1. Ba24HgHf5O36 (P-1), (100)-oriented surface: ML-r2SCAN E_surf 0.63 J/m^2
2. Cu3Zr (Pm-3m), (110) surface: ML-r2SCAN E_surf 1.77 J/m^2